{"compound": "Pr3Si2O8F", "space_group": "C2/c", "system": "at 300 K", "method": "ML-r2SCAN", "isotopically pure κph [W/m-K]": 2.10}
{"compound": "Cu2CdSiSe2S2", "space_group": "C2", "method": "ML-r2SCAN", "mean κ_lat at room temperature with no phonon–isotope scattering (r2SCAN phonon BTE) [W/m-K]": 3.5}
{"compound": "Pb2Rb2ClF7", "space_group": "P21/m", "system": "at 300 K", "method": "ML-r2SCAN+U", "isotopically pure κph [W/m-K]": 0.57}
{"compound": "ZnCd2Co6Br12Cl6", "space_group": "P42/mnm", "system": "at 300 K", "method": "ML-r2SCAN+U", "isotopically pure κph [W/m-K]": 1.11}
{"compound": "MnV2SbRuO9", "space_group": "R-3", "system": "at 300 K", "method": "ML-r2SCAN+U", "isotopically pure κph [W/m-K]": 6.0}
{"compound": "BaSe", "space_group": "Fm-3m", "system": "at 300 K", "method": "ML-r2SCAN", "isotopically pure κph [W/m-K]": 9.5}
{"compound": "BeAs4", "space_group": "P212121", "system": "temperature: 300", "method": "ML-r2SCAN", "mean κ_lat at room temperature with no phonon–isotope scattering (r2SCAN phonon BTE) [W/m-K]": 11.3}
{"compound": "Nd3Si21Sb3O52", "space_group": "P312", "system": "at 300 K", "method": "ML-r2SCAN", "isotopically pure κph [W/m-K]": 2.26}
{"compound": "HfGe3Pb2Se7", "space_group": "P21", "system": "at 300 K", "method": "ML-r2SCAN", "isotopically pure κph [W/m-K]": 0.56}
{"compound": "Ga(SO4)F", "space_group": "P-1", "system": "at 300 K", "method": "ML-r2SCAN", "isotopically pure κph [W/m-K]": 4.6}
{"compound": "MgZnSe2", "space_group": "Pmc21", "system": "at 300 K", "method": "ML-r2SCAN", "isotopically pure κph [W/m-K]": 12.4}
{"compound": "Ba2ZrO4", "space_group": "Pbca", "system": "temperature: 300", "method": "ML-r2SCAN", "mean κ_lat at room temperature with no phonon–isotope scattering (r2SCAN phonon BTE) [W/m-K]": 1.92}
{"compound": "CaSc12Si4O27", "space_group": "P-3", "system": "at 300 K", "method": "ML-r2SCAN", "isotopically pure κph [W/m-K]": 3.9}
{"compound": "KLuS2", "space_group": "P63/mmc", "system": "at 300 K", "method": "ML-r2SCAN+rVV10", "isotopically pure κph [W/m-K]": 5.5}
{"compound": "AcAgC2", "space_group": "P41", "system": "temperature: 300", "method": "ML-r2SCAN+rVV10", "mean κ_lat at room temperature with no phonon–isotope scattering (r2SCAN phonon BTE) [W/m-K]": 2.48}
{"compound": "Cs5GeBiAs2", "space_group": "Pnma", "system": "temperature: 300", "method": "ML-r2SCAN", "mean κ_lat at room temperature with no phonon–isotope scattering (r2SCAN phonon BTE) [W/m-K]": 0.240}
{"compound": "Cs3Ba2USe6", "space_group": "P1", "system": "at 300 K", "method": "ML-r2SCAN+rVV10", "isotopically pure κph [W/m-K]": 0.74}
{"compound": "NaInSe2", "space_group": "R-3m", "method": "ML-r2SCAN+rVV10", "mean κ_lat at room temperature with no phonon–isotope scattering (r2SCAN phonon BTE) [W/m-K]": 2.29}
{"compound": "ZnSn3O7", "space_group": "Pmn21", "system": "temperature: 300", "method": "ML-r2SCAN", "mean κ_lat at room temperature with no phonon–isotope scattering (r2SCAN phonon BTE) [W/m-K]": 17.6}
{"compound": "CaGa2Te4", "space_group": "I-4", "method": "ML-r2SCAN", "mean κ_lat at room temperature with no phonon–isotope scattering (r2SCAN phonon BTE) [W/m-K]": 0.65}
{"compound": "ordered K0.5Li0.5Te", "space_group": "Pnma", "system": "at 300 K", "method": "ML-r2SCAN", "isotopically pure κph [W/m-K]": 0.68}
{"compound": "K2Ba3Ta2W2O15", "space_group": "P-3m1", "system": "temperature: 300", "method": "ML-r2SCAN", "mean κ_lat at room temperature with no phonon–isotope scattering (r2SCAN phonon BTE) [W/m-K]": 2.45}
{"compound": "NaLiZnGeO4", "space_group": "I-4", "system": "temperature: 300", "method": "ML-r2SCAN", "mean κ_lat at room temperature with no phonon–isotope scattering (r2SCAN phonon BTE) [W/m-K]": 7.3}
{"compound": "Ca2ScNbO6", "space_group": "P21/c", "system": "temperature: 300", "method": "ML-r2SCAN", "mean κ_lat at room temperature with no phonon–isotope scattering (r2SCAN phonon BTE) [W/m-K]": 4.8}
{"compound": "BaSrSn", "space_group": "Pnma", "system": "temperature: 300", "method": "ML-r2SCAN", "mean κ_lat at room temperature with no phonon–isotope scattering (r2SCAN phonon BTE) [W/m-K]": 1.08}
{"compound": "Li2MgThS4", "space_group": "I-42m", "system": "temperature: 300", "method": "ML-r2SCAN", "mean κ_lat at room temperature with no phonon–isotope scattering (r2SCAN phonon BTE) [W/m-K]": 3.8}
{"compound": "RbSCN", "space_group": "Pnma", "system": "at 300 K", "method": "ML-r2SCAN", "isotopically pure κph [W/m-K]": 0.75}
{"compound": "Be9ZnGeN8", "space_group": "C2/c", "method": "ML-r2SCAN", "mean κ_lat at room temperature with no phonon–isotope scattering (r2SCAN phonon BTE) [W/m-K]": 11.2}
{"compound": "MgFeGaO4", "space_group": "Imma", "system": "at 300 K", "method": "ML-r2SCAN+U", "isotopically pure κph [W/m-K]": 24.3}
{"compound": "CuGaS2", "space_group": "P21", "system": "at 300 K", "method": "ML-r2SCAN", "isotopically pure κph [W/m-K]": 4.5}
{"compound": "SrMgNiRh2O6", "space_group": "P-1", "system": "at 300 K", "method": "ML-r2SCAN+U", "isotopically pure κph [W/m-K]": 8.1}
{"compound": "Ba2SrCa9Sn6", "space_group": "Pmc21", "system": "at 300 K", "method": "ML-r2SCAN", "isotopically pure κph [W/m-K]": 0.90}